Calculated results with some random noise added

Calculations on the Au(Si)–N(Si) center in diamond cubic Si (Fd-3m) with approximate HSE06 hybrid DFT yield a (0/-) level relative to the valence band maximum of 0.73 eV.
With approximate HSE06 hybrid DFT, we obtain for Sr(Hf) in ferroelectric orthorhombic HfO2 (remark: the host may rearrange around Sr_Hf(+2); the host may rearrange around Sr_Hf(+1)) a (2+/+) level relative to the valence band maximum of 0.86 eV.
With approximate HSE06 hybrid DFT, we obtain for Cl on O's site next to Ga on Zr's site in monoclinic ZrO2 (P21/c) a (0/2-) level relative to the valence band maximum of 4.73 eV.
With approximate HSE06 hybrid DFT, we obtain for the C(O)–Y(Al) center in α-Al2O3 (remark: C_O–Y_Al(+6) may not be converged; C_O–Y_Al(+4) may not be converged; the host may rearrange around C_O–Y_Al(+4); the host may rearrange around C_O–Y_Al(+6)) a (6+/4+) level relative to the valence band maximum of 0.95 eV.
Calculations on the Fe(Ga)–Si(Ga) center in beta-Ga2O3 (C2/m) with approximate HSE06 hybrid DFT yield a (2+/+) level relative to the valence band maximum of 0.93 eV.
Calculations on the La(Zr)–Ta(Hf) center in monoclinic ordered Hf0.5Zr0.5O2 (Pc) (atomically ordered alloy) with approximate HSE06 hybrid DFT (remark: the host may rearrange around La_Zr–Ta_Hf(+2)) yield a (2+/+) level relative to the valence band maximum of 0.39 eV.